According to ML-r2SCAN, a (100)-oriented YRhGaSb₃ surface (P4/nmm) has a surface formation energy of 0.67 J/m². At the ML-r2SCAN+rVV10 level, Sr₃AsSe₄ (I4/mmm) shows an intraband plasma frequency of 4.19 eV. At the ML-r2SCAN+rVV10 level, Na3CaO2 (P42/mnm) (remark: without LO-TO splitting) shows a highest-frequency Γ mode without LO–TO splitting of 485 1/cm. According to ML-r2SCAN+rVV10, melt-quenched amorphous In₀.₆₁Sn₀.₃₂Si₀.₀₇O₁.₇ (remark: a learned potential made the glass) has a density of 6.50 g/cm3. At the ML-r2SCAN+rVV10 level, amorphous B55Si26Y19 oxynitride with 19% N (remark: a learned potential made the glass) shows a formation energy E_f of -2.55 eV/atom. According to ML-r2SCAN, the LaGa₂/N-terminated diamond (001) interface has a specific interfacial energy of 2.36 J/m². According to ML-HSE06, BaIn₂Te₄ (P2/m) has an estimated electronic band gap of 1.52 eV. According to ML-r2SCAN, the (0001) surface of Fe3Ir3Si2 (R3m) has a workfunction of 4.81 eV.